1L MoSSe (S side down) contacted by Cu$_{3}$Au(111) / ML-r2SCAN+rVV10 with HSE06 band edges (remark: this method failed a lab check) / electron barrier 0.39 eV